Q: What does ML-r2SCAN give for Mg12Zn3Al in P4/mmm?
A: The plasma energy ħω_p is 7.25 eV.